Estimates from a network trained on simulations for possibly hypothetical materials.

Ir4Ni2Si3 in Amm2; ML-DFT (r2SCAN); C12 200 GPa
SrErCuSe3 in P212121; ML-r2SCAN+rVV10; C12 36 GPa
Cu4ZnS4 in Pm; ML-DFT (r2SCAN); C12 62 GPa
Ag2MnSiS4 in P23; ML-DFT (r2SCAN); C12 47 GPa
Y3RhAg2 in P-3m1; ML-DFT (r2SCAN); C12 69 GPa
GeRu2O5 in P-1; ML-DFT (r2SCAN); C12 140 GPa
Ba3Sr16Mg12Ge2Pt5 in P-4; ML-DFT (r2SCAN); C12 17 GPa
Ag2Te3S in Cc; ML-r2SCAN+rVV10; C12 28 GPa
Sn3O2(SbO4) in Cmc21; ML-DFT (r2SCAN); C12 28 GPa
Y2O2In in Cmmm; ML-DFT (r2SCAN); C12 50 GPa
NdTc2 in P63/mmc; ML-DFT (r2SCAN); C12 147 GPa
Y4PtAu3 in Pmm2; ML-DFT (r2SCAN); C12 88 GPa
NaBiTiO4 in P21/c; ML-r2SCAN+U; C12 41 GPa
Sr4MgNb2O6S2 in P-4m2; ML-DFT (r2SCAN); C12 77 GPa
YbNiCo4 in F-43m; ML-DFT (r2SCAN); C12 130 GPa
GaNbMoO7 in Pna21; ML-r2SCAN+rVV10; C12 67 GPa
La3CoIn in Pm-3m; ML-DFT (r2SCAN); C12 34 GPa
HfMgTa2N4 in P2/m; ML-DFT (r2SCAN); C12 155 GPa
La6In5Bi in P4mm; ML-DFT (r2SCAN); C12 39 GPa
K2S in P2/c; ML-DFT (r2SCAN); C12 14 GPa
ScB2O4Cl in Pbca; ML-DFT (r2SCAN); C12 38 GPa
Pr3ZrSb5 in P63/mcm; ML-DFT (r2SCAN); C12 44 GPa
Sc3Nb5P8 in R-3m; ML-DFT (r2SCAN); C12 92 GPa
Sr8Cu3Si6Sn2Rh in C2/m; ML-DFT (r2SCAN); C12 28 GPa
Sr2Zn4GaRh3 in P-4m2; ML-DFT (r2SCAN); C12 54 GPa
Ag5Mn4Ir in P4/mmm; ML-DFT (r2SCAN); C12 81 GPa
Li15La3In4Ga18C2 in Ima2; ML-DFT (r2SCAN); C12 27 GPa
Ba2MnSb2 in Cmc21; ML-r2SCAN and PBEsol+U; C12 22 GPa
C2H10AlB5N2S10 in Pc; ML-r2SCAN+rVV10; C12 12 GPa
MgCrB4 in Pbam; ML-DFT (r2SCAN); C12 68 GPa
LaNb3Ir8 in P2/m; ML-DFT (r2SCAN); C12 183 GPa
Ta4CuIn in I422; ML-DFT (r2SCAN); C12 140 GPa